Estimates from a network trained on simulations for real and hypothetical materials (not simulated directly):

Task: estimate the ML-r2SCAN with HSE06 band edges result for Cu2Sb on an AlGaN2(0001) substrate (remark: this method failed a lab check).
Answer: n-type Schottky barrier height 1.58 eV

Q: What does ML-r2SCAN with HSE06 band edges give for PdGe on H-terminated diamond(110) (remark: this method failed a lab check)?
A: The n-type Schottky barrier height is 4.91 eV.

Task: estimate the ML-r2SCAN with HSE06 band edges result for Nb3Te on an AlGaN2(0001) substrate (remark: this method failed a lab check).
Answer: n-type Schottky barrier height 1.26 eV

Q: What does ML-r2SCAN with HSE06 band edges give for ScGa2 on Si(001), with segregated Ir (remark: this method failed a lab check)?
A: The n-type Schottky barrier height is 0.21 eV.

Q: What does ML-r2SCAN with HSE06 band edges give for WRh3 on a Si(001) substrate (remark: this method failed a lab check)?
A: The n-type Schottky barrier height is 0.61 eV.

Q: What does ML-r2SCAN with HSE06 band edges give for MoNi3 on a 4H-SiC(000-1) substrate (remark: this method failed a lab check)?
A: The n-type Schottky barrier height is 1.38 eV.

Q: What does ML-r2SCAN with HSE06 band edges give for CrB2 on AlGaAs2(110) (remark: this method failed a lab check)?
A: The n-type Schottky barrier height is 0.72 eV.

Q: What does ML-r2SCAN with HSE06 band edges give for Sc5Si3 on a H-terminated diamond(111) substrate (remark: this method failed a lab check)?
A: The n-type Schottky barrier height is 4.49 eV.

Task: estimate the ML-r2SCAN with HSE06 band edges result for MoRh3 on an AlGaN2(10-10) substrate (remark: this method failed a lab check).
Answer: n-type Schottky barrier height 2.17 eV

Q: What does ML-r2SCAN with HSE06 band edges give for TiGe on a Si(001) substrate, with interfacial Hf (remark: this method failed a lab check)?
A: The n-type Schottky barrier height is 0.34 eV.

Task: estimate the ML-r2SCAN with HSE06 band edges result for Gd3Si5 on AlN(10-10) (remark: this method failed a lab check; 4f levels left out).
Answer: n-type Schottky barrier height 2.40 eV

Task: estimate the ML-r2SCAN with HSE06 band edges result for Mo3S4 on a GaN(0001) substrate (remark: this method failed a lab check).
Answer: n-type Schottky barrier height 0.43 eV